Machine-learned estimates follow: all values approximate what the named method would give, and none is a calculation or measurement. Some random noise has been added.

The relaxed work of adhesion that ML-estimated r2SCAN+rVV10 assigns to Sn(100) deposited over 12.5 H atoms per square nanometre on TaN(001) (rock salt structure) (remark: this method has passed no lab check, and failed one on pairs that react) is 1.0 J/m2.
Applied to an interstitial Co atom at the Ni3Sb/Si(111) interface (remark: an idealized interface), ML-estimated r2SCAN gives the segregation energy (negative when the best interface site is more stable than a site inside the semiconductor) as -2.05 eV.
With exchange and correlation described by ML-estimated HSE06, the neutral-pair binding energy (positive when the pair is more stable than its separate neutral parts) for Zn at a site normally held by Sc as a nearest neighbour of B at a site normally held by Sc in bixbyite Sc2O3 is 1.11 eV.
For reference, the ML-estimated HSE06 neutral-interstitial binding energy for the Pd_i defect attached to a vacancy decorated with one P on adjacent substitutional sites in silicon is about 3.9 eV.
